Properties predicted by machine learning for materials that may not exist (not calculations)

## GaLiCs2P2 (Ibam)
ML-r2SCAN + SOC results
conduction spin splitting coefficient α: 0.0000 eV Å

## Li2Te (Fm-3m), at 300 K
ML-DFT-r2SCAN results
frequency below which heat is carried (50%): 54.4 cm-1